At the ML-r2SCAN with HSE06's shift level, non-crystalline Al–La–Ge–O (13.5 at.% Al, 12 at.% La, 12 at.% Ge and 62.4 at.% O) (remark: a learned potential made the glass; this method failed a lab check) shows a predicted Tauc gap of 5.41 eV. According to ML-r2SCAN with HSE06's shift, non-crystalline Hf–Sn–O–N (20.2 at.% Hf, 17.9 at.% Sn, 32.8 at.% O and 29.1 at.% N) (remark: a learned potential made the glass; this method failed a lab check) has a predicted Tauc gap of 2.64 eV.